Estimates, from a fitted model

Table. ML-estimated bulk modulus [GPa].
V0.8245Nb0.1455Sb2, 90
Mg3Al8PbO16, 170
Ga3AlCaO7, 110
Dy6O23, 100
YbSi2 (Pnma, no. 62), 80
Li0.85Pd0.15Ge, 54
MoCa2O3F2, 100
ZnFeHo, 79
Gd6S, 46
YTe2 (P4/nmm, no. 129), 61
Ni2Mo3C0.2N0.8, 340
InRu3 (P63/mmc, no. 194), 210
Te2PdBr6, 15
TiSe1.94Te0.06 (P-3m1, no. 164), 38
RuAgO2Br, 59
CuRb2Br4, 15